{"formula": "FeBiTe3", "sg": "R-3", "xc": "ML-r2SCAN+U", "me* in the ab plane [m_0]": 1.4}
{"formula": "DyAsS4", "sg": "P-1", "xc": "ML-r2SCAN+rVV10 shifted to the HSE06 gap", "maximum theoretical PV efficiency for a 0.5-micrometer-thick absorber (direct absorption only) [%]": 7}
{"formula": "Cu2TiMgHfSe5", "sg": "P21/c", "xc": "ML-DFT-r2SCAN", "effective electron mass in the c direction [m_0]": 1.2}
{"formula": "Sr7ZrB6O18", "sg": "R-3", "xc": "ML-DFT-r2SCAN", "ΔE to next CB [eV]": 0.1}
{"formula": "PdCr", "sg": "Pmma", "xc": "ML-DFT-r2SCAN", "ρλ along the worst axis [×10⁻¹⁶ Ω m²]": 22}
{"formula": "Cr3NaCs2F12", "sg": "R-3m", "xc": "ML-r2SCAN+U", "saturation magnetization [T]": 0.30}
{"formula": "SePtBi", "sg": "F-43m", "xc": "ML-r2SCAN+rVV10", "predicted band gap in the presence of spin-orbit coupling [eV]": 0.0}
{"formula": "KPO2N2H4", "sg": "P43212", "xc": "ML-DFT-r2SCAN", "mean LO phonon frequency ωLO [meV]": 43}